Surrogate-model predictions

Ba_{Hf}-Te_{O} in monoclinic hafnium oxide (space group P21/c, No. 14) was studied in ML-predicted HSE06, where its pair binding energy (EF at the CBM, positive means attraction) equals 0.6 eV.
Within surrogate HSE06, Cl_{C}-H_{i} in 3C-silicon carbide is found to have a pair binding energy (EF at midgap, positive means attraction) of 0.95 eV.